Machine-learning estimates, not calculations

Within ML-estimated HSE, a C self-interstitial paired with substitutional Sr (C_i–Sr_C) in diamond (C) is found to have a pair binding energy ((Sr_C-C_i) (q = 0) from Sr_C (q = 0) + C_i (q = 0), positive = bound) of 4.56 eV.
F at an interstitial site paired with S substituting for O (F_i–S_O) in InGaZnO4 (No. 10) (chemically ordered alloy) was studied in ML-predicted HSE, where its pair binding energy ((S_O-F_i) (q = -1) from S_O (q = 0) + F_i (q = -1), positive = bound) equals 0.32 eV.
Within ML-predicted HSE, Te substituting for N paired with C substituting for N (Te_N–C_N) in GaN is found to have a pair binding energy ((C_N-Te_N) (q = +2) from C_N (q = 0) + Te_N (q = +2), positive = bound) of 1.3 eV.
O at an interstitial site paired with Ti substituting for Cd (O_i–Ti_Cd) in CdTe was studied in ML-HSE, where its pair binding energy (Fermi energy at the conduction band edge, positive = bound) equals 0.33 eV.
Within surrogate HSE, substitutional Te paired with substitutional Ga (Te_Ge–Ga_Ge) in Ge is found to have a pair binding energy ((Ga_Ge-Te_Ge) (q = +1) from Ga_Ge (q = -1) + Te_Ge (q = +2), positive = bound) of 0.83 eV.
Within ML-predicted HSE, Cu at an interstitial site paired with the O vacancy (Cu_i–V_O) in quartz (SiO2) (No. 154) is found to have a pair binding energy (Fermi energy at mid-gap, positive = bound) of 0.85 eV.
Within ML-predicted HSE, Cr at an interstitial site paired with In substituting for Si (Cr_i–In_Si) in zinc-blende SiGe (No. 216) (chemically ordered alloy) is found to have a pair binding energy (neutral pair from neutral constituents, positive = bound) of 1.33 eV.
C at an interstitial site paired with Ge substituting for Zn (C_i–Ge_Zn) in ZnO was studied in ML-predicted HSE, where its pair binding energy ((Ge_Zn-C_i) (q = +2) from Ge_Zn (q = +2) + C_i (q = 0), positive = bound) equals 0.35 eV.
Within estimated HSE, H at an interstitial site paired with Ta substituting for In (H_i–Ta_In) in InP is found to have a pair binding energy ((Ta_In-H_i) (q = +3) from Ta_In (q = +2) + H_i (q = +1), positive = bound) of -0.53 eV.
Within ML-HSE, Li at an interstitial site paired with the Sc vacancy (Li_i–V_Sc) in bixbyite Sc2O3 is found to have a pair binding energy (neutral pair from neutral constituents, positive = bound) of 5.51 eV.
Nb substituting for Al paired with Ge substituting for Al (Nb_Al–Ge_Al) in AlN was studied in ML-estimated HSE, where its pair binding energy ((Ge_Al-Nb_Al) (q = +1) from Ge_Al (q = +1) + Nb_Al (q = 0), positive = bound) equals 0.13 eV.
Within ML-predicted HSE, Te substituting for O paired with Sr substituting for Zr (Te_O–Sr_Zr) in monoclinic ZrO2 (No. 14) is found to have a pair binding energy ((Sr_Zr-Te_O) (q = +4) from Sr_Zr (q = 0) + Te_O (q = +4), positive = bound) of 2.81 eV.